Surrogate-model predictions for real and hypothetical materials (not first-principles results)

thallium(0001) on top of tellurium dioxide (100) (paratellurite type); ML-r²SCAN+rVV10 with HSE06 band edges; n-type Schottky barrier height: 1.50 eV
nickel(001) on top of lithium phosphate (110) (lithiophosphate type); ML-r²SCAN+rVV10 with HSE06 band edges; n-type Schottky barrier height: 4.45 eV
palladium(111) on top of K-ended potassium magnesium fluoride (001) (cubic perovskite type); ML-r²SCAN+rVV10 with HSE06 band edges; n-type Schottky barrier height: 5.92 eV
CuPd(110) on Hf-ended SrHfO3(101) (orthorhombic perovskite structure); ML-r²SCAN+rVV10 with HSE06 band edges; n-type Schottky barrier height: 3.05 eV
iridium(111) on top of boron phosphide (110) (zinc blende type); ML-r²SCAN+rVV10 with HSE06 band edges; n-type Schottky barrier height: 1.44 eV
CuAu(101) on Sr2TiO4(001) (K2NiF4 structure); ML-r²SCAN+rVV10 with HSE06 band edges; n-type Schottky barrier height: 1.23 eV
antimony(0001) on top of Sr-ended strontium zirconate (010) (orthorhombic perovskite type); ML-r²SCAN+rVV10 with HSE06 band edges; n-type Schottky barrier height: 3.30 eV
zinc(0001) on top of TiO2-ended barium titanate (001) (cubic perovskite type); ML-r²SCAN+rVV10 with HSE06 band edges; n-type Schottky barrier height: -0.01 eV
rhenium(0001) on top of lithium fluoride (110) (rock salt type); ML-r²SCAN+rVV10 with HSE06 band edges; n-type Schottky barrier height: 6.04 eV
nickel(111) on top of sodium tantalate (010) (orthorhombic perovskite type); ML-r²SCAN+rVV10 with HSE06 band edges; n-type Schottky barrier height: 0.51 eV
Sn(100) on LaAlO3(11−20) (rhombohedral perovskite structure); ML-r²SCAN+rVV10 with HSE06 band edges; n-type Schottky barrier height: 1.37 eV
magnesium(0001) on top of BaO-ended barium zirconate (001) (cubic perovskite type); ML-r²SCAN+rVV10 with HSE06 band edges; n-type Schottky barrier height: 0.92 eV